# Properties predicted by machine learning for possibly hypothetical materials

formula & symmetry & case & method & remark & result \\
\hline
film of cubic CsF(100) on hexagonal BaAgSb(10$\bar{1}$0) & - & - & ML-r2SCAN+rVV10 with HSE06 band edges & - & valence-band offset (film minus the substrate) -5.27 eV \\
amorphous HfAlSiTiO$_{x}$ (Hf:Al:Si:Ti = 55:20:16:9) & - & - & ML-r2SCAN with HSE06's shift & a learned potential made the glass; this method failed a lab check & estimated band gap energy by the Tauc method 4.42 eV \\
rhombohedral In$_{2}$AsP & R3m & interstitial As & ML-r2SCAN with HSE06 band edges & further charges may be stable & charge-state transition level (0/-1) referenced to the VBM 0.87 eV \\
amorphous GaInSiGeO$_{x}$ (Ga:In:Si:Ge = 52:23:17:8) & - & - & ML-r2SCAN+rVV10 & a learned potential made the glass & mass per unit volume 5.00 g cm⁻³ \\
P4/mbm YB4(100) on P63/mmc CaIn2P2(10-10), fit 2 & - & - & ML-r2SCAN+rVV10 & this method failed a lab check & ideal work of separation (W$_{sep}$) 1.68 J m⁻² \\
amorphous niobium tantalum oxide (Ta/(Nb+Ta) = 0.47) & - & - & ML-r2SCAN+rVV10 & a learned potential made the glass & Young's modulus 75 GPa \\
GaAsP (P fraction 0.1875)–AlGaP (Al fraction 0.5) heterointerface on GaAs(001) & - & - & ML-HSE06 + spin-orbit coupling & this method failed a lab check & valence-band offset (first layer minus the second layer) 0.55 eV \\
amorphous Ta–Te (26 at.% Ta and 74 at.% Te) & - & - & ML-r2SCAN+rVV10 & a learned potential made the glass & mass per unit volume 6.94 g cm⁻³ \\
amorphous Ga$_{0.8}$Nd$_{0.2}$O$_{1.5}$/4H-SiC & - & - & ML-r2SCAN with hybrid band edges & a learned potential made the glass; this method failed a lab check; 4f levels left out & conduction band discontinuity (insulator relative to the semiconductor) -0.59 eV \\
orthorhombic La$_{4}$CBiSb & Cmcm & - & ML-r2SCAN+rVV10 & - & estimated energy band gap 0.00 eV \\
cubic TiSiO$_{4}$ & F$\bar{4}$3m & interstitial O & ML-r2SCAN with HSE06 band edges & further charges may be stable & charge-state transition level (0/-1) referenced to the VBM 3.30 eV \\
CdSe–InAlAs (In fraction 0.5) heterointerface on GaSb(001) & - & - & ML-HSE06 + spin-orbit coupling & this method failed a lab check & conduction-band offset (second layer minus the first layer) 0.40 eV \\
rhombohedral YZnNi$_{3}$AgAu$_{12}$ & R3m & - & ML-r2SCAN & - & estimated energy band gap 0.00 eV \\
orthorhombic Ga$_{3}$MgIn & Cmcm & Ga$_\text{i}$ diffusion, path: the easiest & ML-r2SCAN on a learned potential's paths & - & migration energy ΔE$_{m}$ 0.19 eV \\
GaN–InAlN (In fraction 0.3125) heterointerface on AlN(10$\bar{1}$0) & - & - & ML-HSE06 + spin-orbit coupling & this method failed a lab check & valence-band offset (first layer minus the second layer) 0.01 eV \\
monoclinic Ta$_{4}$CoB$_{3}$O$_{16}$ & P2/c & Ta antisite on the B site & ML-DD-RSH-CAM & further charges may be stable & charge-state transition level (0/-1) referenced to the VBM 4.33 eV \\
α-MgSO$_{4}$ & - & Mg vacancy, in the growth environment that most promotes this defect & ML-r2SCAN with HSE06 band edges & further charges may be stable & formation energy for E$_{F}$ in the middle of the band gap -0.55 eV \\
orthorhombic BeOsIr & Imma & (001) surface plane & ML-r2SCAN & - & E$_{surf}$ 2.61 J m⁻² \\
Cu host with Ga solute at T = 850 K & - & - & ML-r2SCAN & - & grain boundary segregation free energy -0.22 eV \\
ScAg contact to InAlAs$_{2}$(110) & - & - & ML-r2SCAN with HSE06 band edges & this method failed a lab check & Schottky barrier Φ$_{n}$ 0.30 eV \\
HfTa2N4 & R-3m & - & ML-r2SCAN & - & modulus of elasticity in shear 139 GPa \\
InGaSb (In fraction 0.25)–ZnTe heterointerface on GaSb(001) & - & - & ML-HSE06 + spin-orbit coupling & this method failed a lab check & valence-band offset (first layer minus the second layer) 0.81 eV \\
amorphous As–Sb–Se (44 at.% As, 14 at.% Sb and 42 at.% Se) & - & - & ML-r2SCAN+D3 & a learned potential made the glass & formation energy -0.01 eV/atom \\
film of cubic SnTe(110) on cubic BaS(100) & - & - & ML-r2SCAN+rVV10 with HSE06 band edges & - & valence-band offset (film minus the substrate) 2.00 eV \\